rhombohedral AgCuSb2Se4 (10-11) surface (space group R3), from the bulk band edges
functional: ML-r²SCAN+rVV10
valence band maximum below the vacuum level: 5.01 eV

cubic Fr2KFeF6 (100) surface (space group Fm-3m), from the bulk band edges
functional: ML-r²SCAN+U
valence band maximum below the vacuum level: 5.91 eV

orthorhombic CuSeO4 (101) surface (space group Pnma), from the bulk band edges
functional: ML-r2SCAN
valence band maximum below the vacuum level: 7.54 eV

tetragonal MgCo2V2O8 (101) surface (space group I41/acd), from the bulk band edges
functional: ML-HSE06
valence band maximum below the vacuum level: 7.25 eV

orthorhombic Li3TaTe2Se2 (111) surface (space group Cmm2), from the bulk band edges
functional: ML-HSE06
valence band maximum below the vacuum level: 5.60 eV

trigonal Li2CeAs2 (0001) surface (space group P-3m1), from the bulk band edges
functional: ML-HSE06
valence band maximum below the vacuum level: 3.97 eV

orthorhombic Cu2HgGeS4 (120) surface (space group Pmn21), from the bulk band edges
functional: ML-r2SCAN
valence band maximum below the vacuum level: 5.10 eV

NaAgGa2O4 (space group P-3m1), (0001) surface, from the bulk band edges
functional: ML-HSE06
valence band maximum below the vacuum level: 2.87 eV

triclinic AgFeVO4 (011) surface (space group P-1), from the bulk band edges
functional: ML-HSE06
valence band maximum below the vacuum level: 5.97 eV

rhombohedral Zr2V2Cu4O13 (11-26) surface (space group R-3), from the bulk band edges
functional: ML-HSE06
valence band maximum below the vacuum level: 7.82 eV

triclinic Si18H16PbN14O2 (110) surface (space group P-1), from the bulk band edges
functional: ML-HSE06
valence band maximum below the vacuum level: 5.84 eV

trigonal Ca3Ga3NbSi2O14 (10-10) surface (space group P321), from the bulk band edges
functional: ML-HSE06
valence band maximum below the vacuum level: 8.85 eV

triclinic Sn5O2(AsO4)2 (001) surface (space group P-1), from the bulk band edges
functional: ML-r2SCAN
valence band maximum below the vacuum level: 5.53 eV

orthorhombic KY2CuSe4 (010) surface (space group Cmcm), from the bulk band edges
functional: ML-HSE06
valence band maximum below the vacuum level: 3.23 eV

monoclinic TaW2ReS8 (110) surface (space group Cm), from the bulk band edges
functional: ML-HSE06
valence band maximum below the vacuum level: 5.32 eV

monoclinic Mg2FeTaO6 (010) surface (space group P21/c), from the bulk band edges
functional: ML-r²SCAN+U
valence band maximum below the vacuum level: 7.17 eV

Y4CdCuO8 (space group P-1), (010) surface, from the bulk band edges
functional: ML-r2SCAN
valence band maximum below the vacuum level: 4.91 eV

triclinic KLi3GeO4 (111) surface (space group P-1), from the bulk band edges
functional: ML-HSE06
valence band maximum below the vacuum level: 5.49 eV

orthorhombic MgSnAsP (001) surface (space group I212121), from the bulk band edges
functional: ML-r2SCAN
valence band maximum below the vacuum level: 5.47 eV

Na4Nb3ReO13 (space group P-1), (10-1) surface, from the bulk band edges
functional: ML-r2SCAN
valence band maximum below the vacuum level: 6.81 eV

orthorhombic Cu4SnO4 (001) surface (space group Immm), from the bulk band edges
functional: ML-r2SCAN
valence band maximum below the vacuum level: 4.92 eV

MgZn3Te4 (space group I-42m), (001) surface, from the bulk band edges
functional: ML-r²SCAN+rVV10
valence band maximum below the vacuum level: 5.45 eV

orthorhombic Ga10Ge2O19 (010) surface (space group Cmc21), from the bulk band edges
functional: ML-HSE06
valence band maximum below the vacuum level: 9.07 eV

monoclinic NaCrTi2O6 (44-1) surface (space group C2/c), from the bulk band edges
functional: ML-HSE06
valence band maximum below the vacuum level: 7.30 eV